{"formula": "NiCu2Au", "sg": "#47", "xc": "ML-DFT (r2SCAN)", "plasma energy [eV]": 5.77}
{"formula": "Hg0.375Cd0.125Mg0.5Te–Mg0.1875Cd0.8125Te heterointerface, (001) orientation, at the in-plane lattice constant of CdTe", "xc": "ML-HSE06 + spin-orbit coupling", "remark": "this method failed a lab check", "hole barrier from Hg0.375Cd0.125Mg0.5Te into Cd0.8125Mg0.1875Te [eV]": 0.01}
{"formula": "ZrIr3/Ga2AsP(001) interface", "xc": "ML-r2SCAN with HSE06 band edges", "remark": "this method failed a lab check", "electron injection barrier [eV]": 0.89}
{"formula": "YAgGeN", "sg": "P4/nmm", "xc": "ML-DFT (r2SCAN)", "rigidity modulus [GPa]": 46.4}